Properties predicted by machine learning for real and hypothetical materials (not first-principles results):

ML-r²SCAN run on Pt₃Pd₂Ir₃In₆ in Pmmn finished: interband ε2 (1 eV) = 32.9
ML-r²SCAN run on Ru₂SnCu₄La₃ in C2/m finished: interband ε2 (1 eV) = 35.6
ML-r²SCAN+rVV10 run on PtPd₂Se₆ in C2/m finished: interband ε2 (1 eV) = 17.2
ML-r²SCAN run on Bi₂ZnNb₅ in I4/mcm finished: interband ε2 (1 eV) = 39.7